Estimated by a model fitted to DFT

crystal; method; remark; work of separation [J/m²]
Zr2Ni(101) [I4/mcm]/Ra(100) [Im-3m]; ML-estimated r2SCAN+rVV10; -; 1.25
Pnma ZrGe(010) on I4/m Ti5Se4(110); ML-estimated r2SCAN+rVV10; -; 1.51
P6422 TaSi2(0001) on C2/m Sc2Si2O7(010); ML-estimated r2SCAN+rVV10; this method failed a lab check: work of separation; 1.7
Ir(111) [Fm-3m]/MnAs(10-10) [P6_3/mmc]; ML-estimated r2SCAN+rVV10; -; 2.96
LaPb3(110) [Pm-3m]/Ca4Bi2O(001) [I4/mmm]; ML-estimated r2SCAN+rVV10; this method failed a lab check: work of separation; 0.78
P-3m1 Cs2PtC2(11-20) on R-3m CsICl2(01-12); ML-estimated r2SCAN+rVV10; -; 0.41
Im-3m Ta(100) on P21/m NbSe3(001); ML-estimated r2SCAN+rVV10; -; 3.18
PtSe2(0001) [P-3m1]/SnSe(100) [Pnma]; ML-estimated r2SCAN+rVV10; this method failed a lab check: work of separation; 0.38
NaO(0001) [P-62m]/TlF(001) [Pbcm]; ML-estimated r2SCAN+rVV10; -; 0.59
Ir2P(111) [Fm-3m]/Al5C3N(0001) [P6_3/mmc]; ML-estimated r2SCAN+rVV10; this method failed a lab check: work of separation; 1.69
interface between La(001) and V-terminated V3Si(001) (A15 type); ML-estimated r2SCAN+rVV10; this method has passed no lab check, and failed one on pairs that react; 2.72
Al(100) [Fm-3m]/TiGe2(010) [Fddd]; ML-estimated r2SCAN+rVV10; -; 1.92
BaMoO3(100) [Pm-3m]/NdSe2(100) [P2_1/c]; ML-estimated r2SCAN+rVV10; this method failed a lab check: work of separation; 1.61
Zr3AlN(001) [Cmcm]/PtSi(011) [Pnma]; ML-estimated r2SCAN+rVV10; -; 3.4
NbIr(101) [P4/mmm]/MoO2(100) [P2_1/c]; ML-estimated r2SCAN+rVV10; -; 3.14
Ta5Si3(101) [I4/mcm]/Cr2AlC(0001) [P6_3/mmc]; ML-estimated r2SCAN+rVV10; -; 5.24
Ti5Si4(001) [P4_12_12]/Ba2ZrO4(001) [I4/mmm]; ML-estimated r2SCAN+rVV10; this method failed a lab check: work of separation; 1.42
P-6m2 WC(10-11) on I4/mmm Pt2Si(112); ML-estimated r2SCAN+rVV10; -; 3.61
I4/mmm TiH2(112) on P63/mmc MnAs(10-10); ML-estimated r2SCAN+rVV10; -; 1.61
Tc(10-10) [P6_3/mmc]/AlB2(0001) [P6/mmm]; ML-estimated r2SCAN+rVV10; -; 4.47
Nb4O5(201) [P4_2/nmc]/Sn(101) [I4_1/amd]; ML-estimated r2SCAN+rVV10; -; 1.37
Cmcm Ta3N5(110) on R-3 MgTiO3(01-12); ML-estimated r2SCAN+rVV10; -; 1.48
Cu3Au(110) [Pm-3m]/LaCd(100) [Pm-3m]; ML-estimated r2SCAN+rVV10; -; 2.82
Fm-3m Pb(100) on Fm-3m KI(100); ML-estimated r2SCAN+rVV10; this method failed a lab check: work of separation; 0.27